Learned estimates of DFT results:

Formula & Space group & Functional & Hole eff. mass (ab plane) [m_e] \\
\hline
CrSMoO6 & P42nm & ML-r2SCAN+U & 3.12 \\
Gd2H2IF3 & P3m1, No. 156 & ML-r2SCAN+rVV10 & 1.28 \\
LaAg(SO4)2 & P-3m1 & ML-DFT-r2SCAN & 10.3 \\
Zn2YCsF8 & I422, No. 97 & ML-DFT-r2SCAN & 4.5 \\
Co2Ra2RbF9 & R3m, No. 160 & ML-r2SCAN+U & 32 \\
TbCoSeO6 & P-31c & ML-r2SCAN+U & 7.1 \\
SnZnNa2Se4 & I-4, No. 82 & ML-DFT-r2SCAN & 1.15 \\
FeZnCa2O3Se & P4/nmm, No. 129 & ML-DFT-r2SCAN & 2.79 \\
Tl2Mg2Zr2O7 & P-31m & ML-DFT-r2SCAN & 1.03 \\
Bi2NdO4Br & P4/mmm, No. 123 & ML-DFT-r2SCAN & 1.00 \\
MgSi2 & P4_12_12, No. 92 & ML-DFT-r2SCAN & 0.73 \\
TiZnO3 & R-3c, No. 167 & ML-DFT-r2SCAN & 1.78 \\